Within ML-r2SCAN+rVV10, the (101) face of NaIn3Cu2Te18 (space group I212121) is found to have a surface formation energy of 0.31 J/m^2.